Values estimated by a neural network for known or invented materials (not calculations)

ML-DFT (r2SCAN) run on BN3Zr4 (Cmcm, No. 63), neutral V_Zr center, Zr-rich finished: formation energy = 3.36 eV
ML-DFT (r2SCAN) run on Cu3PdY2Zn4 (P-4m2, No. 115) finished: shear elastic modulus = 19.4 GPa
ML-DFT (r2SCAN) run on Mg2BiPd5Pt18Rh10 (P1) finished: shear elastic modulus = 78 GPa
ML-r2SCAN+rVV10 run on PbSe4Tm2 (Pnma, No. 62) finished: effective mass of holes = 1.02 m₀
ML-r2SCAN+rVV10 run on AlSbO4 (aluminium antimonate) (C2/m, No. 12), at 300 K finished: lattice thermal conductivity κl in the absence of isotopic disorder = 30.6 W m⁻¹ K⁻¹
an ML model of the study of adsorption in HSE06+D4 (starting from r2SCAN+rVV10's structures) run on Co2Se2Ta (P6_3/mmc, No. 194), (0001) slab finished: adsorption energy ΔE_H calculated with HSE06+D4 = 0.38 eV
ML-r2SCAN+rVV10 with HSE06 band edges run on tetragonal PbTiO3(210)/rhombohedral RbDyO2(10-14) junction (remark: 4f levels left out) finished: VBM of PbTiO3 relative to RbDyO2 = 0.97 eV
ML-r2SCAN with HSE06 band edges run on CuNbO3 (C2/m, No. 12), F_O center, in the growth that favours it most (remark: further charges may be stable) finished: defect formation energy with EF halfway between the VBM and CBM = 0.74 eV
ML-r2SCAN+rVV10 with HSE06 band edges run on Fm-3m KH(100) on P-3m1 BaMg2As2(0001) finished: VBM of KH relative to BaMg2As2 = -2.29 eV
ML-DFT (r2SCAN) run on F5FeNa2 (P2/c, No. 13) finished: CBM effective mass = 48 m₀
ML-DFT (PBEsol) run on LuMo2O8Rb (P-1, No. 2) finished: shear elastic modulus = 23.9 GPa
ML-BEEF-vdW, on RPBE's structures run on Mn6Fe7Sn3Pd7 (Pbam), (211) surface finished: E_ads of CO (BEEF-vdW) = -1.37 eV
ML-r2SCAN+rVV10 run on amorphous Si60Cu23Ca17 oxide (remark: a learned potential made the glass) finished: energy of formation = -2.77 eV/atom
ML-r2SCAN+rVV10 run on bilayer MnNiP2S6 (remark: this method failed a lab check) finished: work of separation W_sep = 0.262 J/m2
ML-RPBE run on Be2Mg8PSeTe8 (P-1, No. 2), (1-10) slab finished: RPBE adsorption energy of H = -0.18 eV
ML-DFT (r2SCAN) run on SbTe2Ti2 (R-3m, No. 166) finished: estimated band gap Eg = 0.00 eV
ML-r2SCAN+rVV10 run on amorphous W89Cu11 oxide (remark: a learned potential made the glass) finished: elastic modulus (E) = 39.5 GPa
ML-hybrid DFT (HSE06) run on amorphous Si0.5Y0.31Mg0.19OxNy (N/(N+O) = 0.22) (remark: a learned potential made the glass) finished: estimated E_gap (incl. tail states) = 4.52 eV
ML-hybrid DFT (HSE06) run on C6H6N2O5 (P-1, No. 2) finished: estimated band gap Eg = 3.63 eV
ML-r2SCAN+rVV10 with HSE06 band edges run on trigonal MgCl2(0001)/cubic Ge(110) junction finished: VBM of MgCl2 relative to Ge = -4.33 eV
ML-DFT (r2SCAN) run on ErNi6Si4 (P-6m2, No. 187), neutral V_Ni center, Ni-rich finished: formation energy = 1.44 eV
ML-r2SCAN with HSE06 band edges run on MnMoO7P2 (P-1, No. 2), F_O center (remark: further charges may be stable) finished: acceptor ionization energy (0/-1) = 2.75 eV
ML-r2SCAN+U run on CuHO5SrV (P2_12_12_1, No. 19) finished: CBM effective mass = 11.1 m₀
ML-r2SCAN with HSE06 band edges run on KO8OsP2 (R-3, No. 148), N_O center (remark: further charges may be stable) finished: ε(+1/0) − Ev = 0.42 eV
ML-r2SCAN+U run on CaCoMg2O6 (P4_2/m, No. 84) finished: effective mass of holes = 4.6 m₀
ML-DFT (r2SCAN) run on BiPtNpO6 (P-31c) finished: effective mass of holes = 2.87 m₀
ML-DFT (PBEsol) run on Mg4Pt2Zn3 (I4_1/amd, No. 141) finished: bulk resistivity at room temperature = 13.7 μΩ cm
ML-r2SCAN+rVV10 run on Cl10Fe2MoNi (C2, No. 5) finished: formation energy from the elements = -1.12 eV/atom
ML-r2SCAN+rVV10 run on bilayer CuC6N6H4O2 (remark: this method failed a lab check) finished: work of separation W_sep = 0.263 J/m2
ML-DFT (r2SCAN) run on LaSc6CS7 (Cmcm), (101) surface finished: work function Φ = 3.04 eV
ML-r2SCAN+rVV10 run on Al7P8Sc (P3m1, No. 156), Sc–Al antisite pair, charge: 0 finished: energy cost of swapping two nearby atoms = 1.44 eV
ML-DFT (r2SCAN) run on Ni2ScSi (P6_3/mmc, No. 194) finished: estimated band gap Eg = 0.00 eV